# Estimates from a network trained on simulations for materials that may not exist

[ML-r2SCAN+rVV10] CaCdSe2 (R-3m), single Ca ↔ Se site swap, charge: 0: antisite pair formation energy (nearby sites) = 7.70 eV
[ML-r2SCAN] Co3NbSSe3 (Cm), single Co ↔ Nb site swap, charge: 0: antisite pair formation energy (nearby sites) = 1.94 eV
[ML-r2SCAN] Sr2Te3O8 (C2/c), Sr and Te on each other's sites, charge: 0: antisite pair formation energy (nearby sites) = 2.25 eV
[ML-r2SCAN] AlMnNi2 (Fm-3m), single Al ↔ Mn site swap, charge: 0: antisite pair formation energy (nearby sites) = 0.37 eV
[ML-r2SCAN] Ba3Ga4Ni4 (I-43m), single Ga ↔ Ni site swap, charge: 0: antisite pair formation energy (nearby sites) = 1.13 eV
[ML-r2SCAN] Ni2CuSn4 (R-3m), Sn and Cu on each other's sites, charge: 0: antisite pair formation energy (nearby sites) = 1.62 eV
[ML-r2SCAN] LiInS2 (lithium indium sulfide) (Pna21), single Li ↔ In site swap, charge: 0: antisite pair formation energy (nearby sites) = 1.11 eV
[ML-r2SCAN] C2Sc3 (P-3m1), single C ↔ Sc site swap, charge: 0: antisite pair formation energy (nearby sites) = 8.67 eV
[ML-r2SCAN] Os2RuAl4 (R-3m), Ru and Os on each other's sites, charge: 0: antisite pair formation energy (nearby sites) = -0.26 eV
[ML-r2SCAN] CaGa2PdRh (Cmmm), single Pd ↔ Rh site swap, charge: 0: antisite pair formation energy (nearby sites) = 0.17 eV
[ML-r2SCAN] MoPd6Cu (P4/mmm), Pd and Cu on each other's sites, charge: 0: antisite pair formation energy (nearby sites) = 0.22 eV
[ML-r2SCAN] CuMg2 (I4/mcm), single Cu ↔ Mg site swap, charge: 0: antisite pair formation energy (nearby sites) = 0.98 eV
[ML-r2SCAN] CoSn(PO4)2 (P21/m), Sn and Co on each other's sites, charge: 0: antisite pair formation energy (nearby sites) = 1.81 eV
[ML-r2SCAN+rVV10] Ca3AlAs3 (Cmce), Al and Ca on each other's sites, charge: 0: antisite pair formation energy (nearby sites) = 2.85 eV
[ML-r2SCAN] HfIr (Pm-3m), Ir and Hf on each other's sites, charge: 0: antisite pair formation energy (nearby sites) = 2.69 eV
[ML-r2SCAN] La3Ni2Pd2Ge4 (Immm), Ge and Ni on each other's sites, charge: 0: antisite pair formation energy (nearby sites) = 0.82 eV
[ML-r2SCAN+U] NiPtF6 (R-3), Ni and Pt on each other's sites, charge: 0: antisite pair formation energy (nearby sites) = 2.74 eV
[ML-r2SCAN] Al3Ni5 (Cmmm), single Al ↔ Ni site swap, charge: 0: antisite pair formation energy (nearby sites) = 0.85 eV
[ML-r2SCAN] Al7Mg (Fm-3m), single Al ↔ Mg site swap, charge: 0: antisite pair formation energy (nearby sites) = 0.11 eV
[ML-r2SCAN] beta-silver gallium oxide, single Ag ↔ Ga site swap, charge: 0: antisite pair formation energy (nearby sites) = 2.33 eV
[ML-r2SCAN] BAs (boron arsenide) (Pbca), single B ↔ As site swap, charge: 0: antisite pair formation energy (nearby sites) = 2.83 eV
[ML-r2SCAN] F6Rb3Y (Fm-3m), single Y ↔ Rb site swap, charge: 0: antisite pair formation energy (nearby sites) = 2.08 eV
[ML-r2SCAN] AgRu4Zr5 (P4/mmm), single Ru ↔ Ag site swap, charge: 0: antisite pair formation energy (nearby sites) = 0.44 eV
[ML-r2SCAN+U] CrF6Zr (I4/mmm), single Cr ↔ Zr site swap, charge: 0: antisite pair formation energy (nearby sites) = 2.37 eV